Output of a DFT surrogate for possibly hypothetical materials.

1. cubic ScP in No. 225: ML-r2SCAN+rVV10 G-modulus 73 GPa
2. tetragonal Ti₂AlO₅ in No. 122: ML-r2SCAN+U and HSE06 static dielectric constant κ 17.5